Learned estimates of DFT results for real and hypothetical materials (not calculations).

amorphous In58Sr42 (at.%) / ML-r2SCAN (remark: a learned potential made the glass) / static dielectric constant: 17.4
amorphous Si76Zr11Ta7B6 oxide / ML-r2SCAN (remark: a learned potential made the glass) / static dielectric constant: 5.13
amorphous Mg55Ge23Y15Zn7 oxide / ML-r2SCAN (remark: a learned potential made the glass) / static dielectric constant: 11.7
amorphous Al65Hf18Zr17 oxide / ML-r2SCAN (remark: a learned potential made the glass) / static dielectric constant: 13.0
amorphous Si24Te37S39 (at.%) / ML-r2SCAN (remark: a learned potential made the glass) / static dielectric constant: 9.9
amorphous TiO2–PbO (82 mol% TiO2, 18 mol% PbO) / ML-r2SCAN (remark: a learned potential made the glass) / static dielectric constant: 31.9
amorphous Ta2O5–Y2O3–SiO2 (42.6 mol% Ta2O5, 31.3 mol% Y2O3, 26.1 mol% SiO2) / ML-r2SCAN (remark: a learned potential made the glass) / static dielectric constant: 16.0
amorphous SiO2–Sc2O3–TiO2 (57.8 mol% SiO2, 20.5 mol% Sc2O3, 21.7 mol% TiO2) / ML-r2SCAN (remark: a learned potential made the glass) / static dielectric constant: 10.1
amorphous Si0.52Al0.37Ca0.11O1.02N0.46 / ML-r2SCAN (remark: a learned potential made the glass) / static dielectric constant: 7.9
amorphous Si69Mo31 oxynitride with 54% N / ML-r2SCAN (remark: a learned potential made the glass) / static dielectric constant: 10.6
amorphous Al2O3–PbO–WO3 (25.8 mol% Al2O3, 42.8 mol% PbO, 31.4 mol% WO3) / ML-r2SCAN (remark: a learned potential made the glass) / static dielectric constant: 12.8
amorphous Si0.77Mg0.23O0.71N0.71 / ML-r2SCAN (remark: a learned potential made the glass) / static dielectric constant: 7.8
amorphous C61Si15B14N10 (density 2.914 g/cm³) / ML-r2SCAN (remark: a learned potential made the glass) / static dielectric constant: 13.7
amorphous Al2O3–Ta2O5–Y2O3 (51 mol% Al2O3, 35 mol% Ta2O5, 14 mol% Y2O3) / ML-r2SCAN (remark: a learned potential made the glass) / static dielectric constant: 13.4
amorphous Si78O22 (at.%, density 2.223 g/cm³) / ML-r2SCAN (remark: a learned potential made the glass) / static dielectric constant: 13.0
amorphous In2O3–SnO2–Ga2O3–HfO2 (31.7 mol% In2O3, 49.3 mol% SnO2, 9.2 mol% Ga2O3, 9.9 mol% HfO2) / ML-r2SCAN (remark: a learned potential made the glass) / static dielectric constant: 15.5
amorphous Sn33As28Te22Se17 (at.%) / ML-r2SCAN (remark: a learned potential made the glass) / static dielectric constant: 32.9
amorphous Ba36Sn27Te37 (at.%) / ML-r2SCAN (remark: a learned potential made the glass) / static dielectric constant: 22.7
amorphous Nb2O5–SiO2 (90.5 mol% Nb2O5, 9.5 mol% SiO2) / ML-r2SCAN (remark: a learned potential made the glass) / static dielectric constant: 22.6
amorphous Si56N44 (density 2.320 g/cm³) / ML-r2SCAN (remark: a learned potential made the glass) / static dielectric constant: 10.0
amorphous Si55Sr33B12 oxide / ML-r2SCAN (remark: a learned potential made the glass) / static dielectric constant: 7.25
amorphous Y2O3–Ta2O5–HfO2–SrO (37.1 mol% Y2O3, 24.2 mol% Ta2O5, 30.6 mol% HfO2, 8.1 mol% SrO) / ML-r2SCAN (remark: a learned potential made the glass) / static dielectric constant: 19.2
amorphous Al2O3–SiO2 (86.9 mol% Al2O3, 13.1 mol% SiO2) / ML-r2SCAN (remark: a learned potential made the glass) / static dielectric constant: 8.2
amorphous Si0.66Ca0.34O0.86N0.53 / ML-r2SCAN (remark: a learned potential made the glass) / static dielectric constant: 9.3
amorphous B0.56Ti0.44O1.43N0.19 / ML-r2SCAN (remark: a learned potential made the glass) / static dielectric constant: 12.4
amorphous TiO2–B2O3–HfO2–SiO2 (38.4 mol% TiO2, 16.3 mol% B2O3, 25.6 mol% HfO2, 19.8 mol% SiO2) / ML-r2SCAN (remark: a learned potential made the glass) / static dielectric constant: 11.6
amorphous ZrO2–Y2O3–SiO2–B2O3 (43.4 mol% ZrO2, 19.7 mol% Y2O3, 25 mol% SiO2, 11.8 mol% B2O3) / ML-r2SCAN (remark: a learned potential made the glass) / static dielectric constant: 14.2
amorphous Y2O3–La2O3–K2O–MgO (69.8 mol% Y2O3, 11.3 mol% La2O3, 7.5 mol% K2O, 11.3 mol% MgO) / ML-r2SCAN (remark: a learned potential made the glass) / static dielectric constant: 18.0
amorphous Ta62Bi29Cu9 oxide / ML-r2SCAN (remark: a learned potential made the glass) / static dielectric constant: 22.8
amorphous Y2O3–HfO2 (41.8 mol% Y2O3, 58.2 mol% HfO2) / ML-r2SCAN (remark: a learned potential made the glass) / static dielectric constant: 19.1
amorphous Al0.54Zr0.46O0.69N0.69 / ML-r2SCAN (remark: a learned potential made the glass) / static dielectric constant: 18.5
amorphous Nb56La44 oxide / ML-r2SCAN (remark: a learned potential made the glass) / static dielectric constant: 22.6